Crystal  Symmetry  Functional  Abbe number
La2Gd8Zr8PbO32  I4/mmm  ML-r2SCAN shifted to the HSE06 gap  35.8
NiSn2F6  C2/c  ML-r2SCAN+U shifted to the HSE06 gap  25.8
RaSnV2O8  C2/m  ML-r2SCAN shifted to the HSE06 gap  29.8
RbSrBiCl6  P-31c  ML-r2SCAN+rVV10 shifted to the HSE06 gap  26.3
C8H8Cl2Na2O14U  P-1  ML-r2SCAN+U shifted to the HSE06 gap  23.8
Cs3Fr3CaBr8  R-3m  ML-r2SCAN+rVV10 shifted to the HSE06 gap  36.9
CrTiTaO6  P42nm  ML-r2SCAN with independent particles and HSE06's gap  19.9
AgLiHfBr6  P-31c  ML-r2SCAN+rVV10 shifted to the HSE06 gap  17.2
Ba(NH3)5(BH4)3  P63  ML-r2SCAN+rVV10 shifted to the HSE06 gap  55.7
SeO2F2  Cc  ML-r2SCAN+rVV10 shifted to the HSE06 gap  51.3
Sr2MgTeO6  R-3m  ML-r2SCAN shifted to the HSE06 gap  49.4
Li3Ba2BiO6  C2/m  ML-r2SCAN shifted to the HSE06 gap  21.2
Lu2SiO5  C2/c  ML-r2SCAN shifted to the HSE06 gap  62.2
Ni(AsF6)2  P-1  ML-r2SCAN+U+rVV10 shifted to the HSE06 gap  80
Rb2PrZn3I5Cl6  Cm  ML-r2SCAN+rVV10 shifted to the HSE06 gap  24.1
Y2SeSBrCl  P21/c  ML-r2SCAN+rVV10 shifted to the HSE06 gap  15.2
Ba2CdUS6  Fm-3m  ML-r2SCAN shifted to the HSE06 gap + spin-orbit coupling  7.6
CsAg3Cd4F12  P21/c  ML-r2SCAN shifted to the HSE06 gap  48.3
BaMg3O4  Pmmm  ML-r2SCAN shifted to the HSE06 gap  42.1
Bi6MgO7(TaO4)2  C2  ML-r2SCAN shifted to the HSE06 gap  21.5
CuTi2F7  F-43m  ML-r2SCAN+U shifted to the HSE06 gap  6.18
Rb2YAgF6  Fm-3m  ML-r2SCAN shifted to the HSE06 gap  77
SrMo2O6  C2/m  ML-r2SCAN shifted to the HSE06 gap  9.4
CrCoF5  P21/c  ML-r2SCAN+U shifted to the HSE06 gap  53.8